Machine-learning estimates, not calculations

ML-predicted r²SCAN+rVV10 gives TiSi<sub>2</sub>(001) [Fddd] on Pt<sub>3</sub>Si(11-1) an interfacial work of separation of 3.9 J m⁻².
ML-predicted r²SCAN+rVV10 gives Im-3m V(110) on Pnma TlAgTe(001) (remark: this method failed a lab check: work of separation) an interfacial work of separation of 2 J m⁻².
ML-predicted r²SCAN+rVV10 gives Hf<sub>5</sub>Ge<sub>3</sub>(10-10) on Mo<sub>2</sub>B(211) an interfacial work of separation of 4.5 J m⁻².
ML-predicted r²SCAN+rVV10 predicts that Cu(111) on BaBr<sub>2</sub>(100) (remark: this method failed a lab check: work of separation) has an interfacial work of separation of 0.5 J m⁻².